crystal	symmetry	method	remark	result
Na$_3$LiGeTeO$_6$	C2, #5	ML-r2SCAN+U	-	valence-band hole effective mass 5.8 m_0
Os(0001) on CaCO3(10−14) (calcite structure)	-	ML-r2SCAN+rVV10	this method failed a lab check	ideal work of separation 0.81 J m-2
MnIr$_6$Zn (112) surface	P4/mmm, #123	ML-DFT-r2SCAN	-	r²SCAN ΔE$_{ads}$(O) 0.07 eV
Pt$_5$Ge	Cmmm, #65	ML-DFT-r2SCAN	-	predicted band gap 0.00 eV
Ir(001) coating on wolframite-structured InTaO$_4$($\bar{1}$11)	-	ML-r2SCAN+rVV10	this method failed a lab check	ideal work of separation 1.71 J m-2
amorphous Al2O3 on monolayer WS2	-	ML-r2SCAN with hybrid band edges	a learned potential made the glass; this method failed a lab check	conduction band offset ΔE$_c$ (positive if lower in WS$_2$) 1.79 eV
NiCu$_6$Ga (114) surface	I4/mmm, #139	ML-DFT-r2SCAN	-	work function 4.81 eV
SbCl5	P63/mmc	ML-r2SCAN+rVV10	-	valence-band hole effective mass 5.4 m_0